# Output of a DFT surrogate

an ML model of the study of a defect (r²SCAN, against HSE06's band edges) gives interstitial P in LaNiInRuO6 (P-1) (remark: further charges may be stable) a defect's formation energy in mid-gap, under the growth that favours it of 5.35 eV.

ML-r²SCAN+rVV10 with HSE06 band edges gives a Ga vacancy in GaP8Sb7 (No. 216) (under the most favorable growth conditions for the defect) (remark: further charges may be stable) a formation energy with Fermi level in mid gap of 1.28 eV.